Machine-learning estimates, not calculations

| Formula | Theory | Remark | Work of separation W_sep [J m-2] |
|---|---|---|---|
| P63/mmc PtSn(10-11) on R-3m La2GeI2(0001) | surrogate r2SCAN+rVV10 | this method failed a lab check: work of separation | 0.5 |
| anti-ThCr2Si2-type Gd2BiO2(001) deposited on orthorhombic AlInN2(010) [wurtzite (10-10)] | surrogate r2SCAN+rVV10 | this method failed a lab check: work of separation | 2.3 |
| orthorhombic Sr2PdO3(001) deposited on tetragonal Bi2O2Se(103) | surrogate r2SCAN+rVV10 | - | 0.6 |
| MgCu2-type ZrW2(100) deposited on tetragonal BiOCl(001) | surrogate r2SCAN+rVV10 | this method failed a lab check: work of separation | 1.2 |